Machine-learning estimates, not calculations

{"compound": "m-HfO2", "system": "C–In complex (C_i–In_Hf)", "method": "estimated HSE", "remark": "shallow levels aren't counted", "(-3/-1) CTL below the CBM [eV]": 1.8}